Output of a DFT surrogate

With ML-r²SCAN, we obtain for Ti2Ga on SiGe(001) an interface energy of 0.39 J/m². Calculations on a LuSi contact to O-terminated diamond(001) with ML-r²SCAN yield an interface energy of -4.50 J/m². With ML-r²SCAN, we obtain for a Zr₅Pb₃ contact to c-BN(001) an interface energy of 2.91 J/m². With ML-r²SCAN, we obtain for a BeAu contact to 6H-SiC(0001) an interface energy of 1.53 J/m². With ML-r²SCAN, we obtain for an YNi₃ contact to AlP(110) an interface energy of 0.03 J/m². Calculations on Pt5Ga3 on InAlAs2(001) with ML-r²SCAN yield an interface energy of 0.50 J/m². With ML-r²SCAN, we obtain for a MoRh₃ contact to AlGaN₂(101̄0) an interface energy of 2.21 J/m². With ML-r²SCAN, we obtain for PtIn2 on diamond(110) an interface energy of 4.76 J/m². Calculations on a NiSi contact to AlGaN₂(0001) with ML-r²SCAN yield an interface energy of 1.40 J/m². With ML-r²SCAN, we obtain for TiSi on Ga2AsSb(110) an interface energy of 1.02 J/m². With ML-r²SCAN, we obtain for a TiSi contact to 6H-SiC(0001) an interface energy of 2.04 J/m². With ML-r²SCAN, we obtain for a ScIr contact to Ga₂AsSb(110) an interface energy of 0.46 J/m². With ML-r²SCAN, we obtain for an AuAl₂ contact to SiGe(110) an interface energy of 1.02 J/m². Calculations on a Zr contact to InAlAs₂(110) with ML-r²SCAN yield an interface energy of -1.23 J/m². With ML-r²SCAN, we obtain for a TaNi₂Ga contact to In₂AsP(110) an interface energy of 0.76 J/m². Calculations on a Li contact to InGaP₂(001) with ML-r²SCAN yield an interface energy of -2.67 J/m². Calculations on a Mo₂N contact to InP(001) with ML-r²SCAN yield an interface energy of 0.81 J/m². With ML-r²SCAN, we obtain for an AuGa₂ contact to β-Ga₂O₃(2̄01) an interface energy of 0.97 J/m². Calculations on a NbSi₂ contact to AlP(001) with ML-r²SCAN yield an interface energy of 1.67 J/m². Calculations on a Tm contact to ZnO(101̄0) with ML-r²SCAN yield an interface energy of -7.10 J/m². With ML-r²SCAN, we obtain for a RhTe₂ contact to AlGaAs₂(001) an interface energy of 0.70 J/m². Calculations on a LiSi₂ contact to Ge(111) with ML-r²SCAN yield an interface energy of 0.10 J/m². Calculations on an ErAs contact to InAs(001) with ML-r²SCAN yield an interface energy of 0.74 J/m². Calculations on an Yb contact to Ge(110) with ML-r²SCAN yield an interface energy of -1.87 J/m². Calculations on a Co contact to diamond(110) with ML-r²SCAN yield an interface energy of 4.52 J/m². Calculations on a TiRh₃ contact to AlGaAs₂(001) with ML-r²SCAN yield an interface energy of 0.35 J/m². With ML-r²SCAN, we obtain for a ScNiGa₂ contact to Si(001), with segregated Ba an interface energy of 0.68 J/m². With ML-r²SCAN, we obtain for a VPd₃ contact to AlN(0001̄) an interface energy of 1.90 J/m². With ML-r²SCAN, we obtain for a Ti₃Au contact to BP(001) an interface energy of 0.73 J/m². Calculations on a Sc₅Si₃ contact to 4H-SiC(0001̄) with ML-r²SCAN yield an interface energy of 1.56 J/m². With ML-r²SCAN, we obtain for a Ta₅Si₃ contact to CdSe(0001̄) an interface energy of 1.05 J/m². Calculations on a Hf₃Si₂ contact to InGaAs₂(110) with ML-r²SCAN yield an interface energy of 0.65 J/m².